{"formula": "NTiSi", "sg": "P4/nmm", "case": "(001) surface", "xc": "ML-RPBE", "adsorption energy of NH2 calculated with the RPBE functional [eV]": -0.25}
{"formula": "hexagonal MnTe(10-12)/yellow TlI(001) heterojunction", "xc": "ML-r2SCAN+rVV10 with HSE06 band edges", "valence band offset Ev(MnTe) − Ev(TlI) [eV]": 1.48}
{"formula": "cubic BaSnO3(100) contacted by trigonal PtSe2(0001), coincidence cell 3", "xc": "ML-r2SCAN+rVV10 with HSE06 band edges", "remark": "this method failed a lab check", "n-SBH [eV]": 1.01}
{"formula": "monoclinic Pr2O4", "sg": "C2/m, No. 12", "xc": "ML-DFT-r2SCAN", "remark": "without LO-TO splitting", "highest phonon wavenumber at q = 0 (without LO–TO splitting) [cm⁻¹]": 884}
{"formula": "monoclinic CaSi4O9", "sg": "Cm, No. 8", "xc": "ML-DFT-r2SCAN", "εs": 6.50}
{"formula": "HfGa3/Ge(110) stack", "xc": "ML-DFT-r2SCAN", "energy per unit interface area [J m⁻²]": 0.96}
{"formula": "Nb(110)/Ta3N5(011) interface", "xc": "ML-r2SCAN+rVV10", "remark": "this method failed a lab check", "work of separation W_sep [J m⁻²]": 2.89}
{"formula": "TiZn3/BAs(110) stack", "xc": "ML-r2SCAN with HSE06 band edges", "remark": "this method failed a lab check", "n-SBH [eV]": 1.39}